## K<sub>2</sub>Ba<sub>5</sub>F<sub>12</sub> in Amm2, orthorhombic
ML-r2SCAN+rVV10 results
predicted energy band gap: 6.52 eV